# Properties predicted by machine learning for real and hypothetical materials

Nd₆CuPt₂O₁₃I₅(1 0 0) surface (space group P1̄) / ML-r2SCAN+rVV10 (remark: 4f levels left out) / valence band maximum below the vacuum level: 5.88 eV